## Ba2Mg15Zr2 (R-3m, No. 166)
ML-r²SCAN results
unscreened plasma frequency: 2.3 eV

## LaNi2O8Sr3 (Amm2, No. 38)
ML-r²SCAN+U results
unscreened plasma frequency: 2.3 eV

## Au5HfPd4 (P-1, No. 2)
ML-r²SCAN results
unscreened plasma frequency: 4.3 eV

## Li3Mn2Ni3S12Ti19 (C2/m, No. 12)
ML-r²SCAN results
unscreened plasma frequency: 1.7 eV

## CuGa2Sc3 (P4/mmm, No. 123)
ML-r²SCAN results
unscreened plasma frequency: 3.5 eV

## AcCa3O12Ti4 (Pm, No. 6)
ML-r²SCAN+U results
unscreened plasma frequency: 2.0 eV

## Be4BiPd5Si2 (Pmm2, No. 25)
ML-r²SCAN results
unscreened plasma frequency: 4.6 eV

## Ag4CuGe3Sn2 (P-4m2, No. 115)
ML-r²SCAN results
unscreened plasma frequency: 5.6 eV

## Sc2SnTe (P21/m)
ML-r²SCAN, from the Fermi surface results
average plasma frequency: 2.2 eV

## Be4Mg3Zn2 (C2/m, No. 12)
ML-r²SCAN results
unscreened plasma frequency: 6.1 eV

## BaCa2Cu3Zn4 (P-4m2, No. 115)
ML-r²SCAN results
unscreened plasma frequency: 4.3 eV

## Cr4GaS16Ti6 (R-3m, No. 166)
ML-r²SCAN results
unscreened plasma frequency: 1.2 eV

## BaGeMg2Rh (P4/mmm, No. 123)
ML-r²SCAN results
unscreened plasma frequency: 3.2 eV

## Co4Ge3Sr2Zn (P-4m2, No. 115)
ML-r²SCAN results
unscreened plasma frequency: 2.1 eV

## AgCa2Sr8 (Immm, No. 71)
ML-r²SCAN results
unscreened plasma frequency: 2.0 eV

## AlCu4La2S (P-3m1, No. 164)
ML-r²SCAN results
unscreened plasma frequency: 3.9 eV